According to ML-r²SCAN, Hf3RhCa2Ga3 in P-6 has a bulk modulus B_0 of 86 GPa.
At the ML-HSE06 + spin-orbit coupling level, the In0.625Ga0.375As0.1875P0.8125/InxAl1−xAs (x = 0.5625) heterojunction on InP(001) (remark: this method failed a lab check) shows an electron barrier from In0.625Ga0.375As0.1875P0.8125 into In0.5625Al0.4375As of 0.1 eV.